Predictions of a model fitted to DFT:

Mo(110) coating on NiGe(011) by ML-r²SCAN+rVV10 (remark: this method failed a lab check) => work of separation 3.47 J/m^2
Ba(110) coating on ZnF$_{2}$(110) by ML-r²SCAN+rVV10 (remark: this method failed a lab check) => work of separation 1.72 J/m^2
Mg(0001) coating on Ta-terminated TaB$_{2}$(0001) by ML-r²SCAN+rVV10 (remark: this method failed a lab check) => work of separation 2.92 J/m^2
Pt(001) coating on RuB$_{2}$(110) by ML-r²SCAN+rVV10 (remark: this method failed a lab check) => work of separation 4.54 J/m^2
Ni(001) coating on NiSi(011) by ML-r²SCAN+rVV10 (remark: this method failed a lab check) => work of separation 4.10 J/m^2
W(110) on OsO2(110) (rutile structure) by ML-r²SCAN+rVV10 (remark: this method failed a lab check) => work of separation 3.90 J/m^2
Bi(0001) coating on polar orthorhombic hafnia-structured ZrO$_{2}$(210) by ML-r²SCAN+rVV10 (remark: this method failed a lab check) => work of separation 0.48 J/m^2
Co(0001) coating on PtCoO$_{2}$(01$\bar{1}$2) by ML-r²SCAN+rVV10 (remark: this method failed a lab check) => work of separation 2.72 J/m^2